formula	symmetry	theory	remark	predicted bandgap [eV]
La5Sc4	#139	ML-r²SCAN	-	0.00
Y2Be2SiO7	#15	ML-r2SCAN+rVV10	-	5.74
Pt5Pd6Ge	#65	ML-r²SCAN	-	0.00
Al4Zn3Ga12Cu9Pd4	Cmc21	ML-r²SCAN	-	0.00
Ca3Ag2TeCl12	#63	ML-r2SCAN+rVV10	-	2.36
Zn12Al17	#217	ML-r²SCAN	-	0.00
Rb3ErB2Te2O10	#2	ML-r2SCAN+rVV10	4f levels left out	3.87
Be3Ge2SiAs6	Fdd2	ML-r²SCAN	-	0.98
TbZn2	#191	ML-r²SCAN	4f levels left out	0.00
BaAcNpN4	#107	ML-r²SCAN	-	0.46
Ta3Tc4Mo10W2	#65	ML-r²SCAN	-	0.00
KLiSn2Te3	P63mc	ML-r2SCANh	-	1.51
Ba3TlRh2	#123	ML-r²SCAN	-	0.00
Ac12Cu6Sn6Se3S2	Pccm	ML-r2SCAN+rVV10	-	0.00
Ti3ZrIr2	Cmmm	ML-r²SCAN	-	0.00
Al6Co13Pd3	#61	ML-r²SCAN	-	0.00